# Estimates from a network trained on simulations for real and hypothetical materials

Formula	Method	Remark	Work of separation [J/m²]
BL NbMg2Br2	ML-r2SCAN+rVV10	this method failed a lab check	0.24
BL Zr2AgSe4	ML-r2SCAN+rVV10	this method failed a lab check	0.35
BL WCl2	ML-r2SCAN+rVV10	this method failed a lab check	0.22
BL SrBi2O4	ML-r2SCAN+rVV10	this method failed a lab check	0.35
bilayer Ti2AsTe2	ML-r2SCAN+rVV10	this method failed a lab check	0.37
BL SnP2Se4	ML-r2SCAN+rVV10	this method failed a lab check	0.28
BL TaPd2Se3	ML-r2SCAN+rVV10	this method failed a lab check	0.37
NiI2 bilayer (space group No. 166)	ML-r2SCAN+rVV10	this method failed a lab check	0.23